Estimated by a model fitted to DFT

| crystal | theory | work of separation [J/m²] |
|---|---|---|
| Fm-3m TiC(100) on Cmc21 MoP2(010) | surrogate r²SCAN+rVV10 | 1.75 |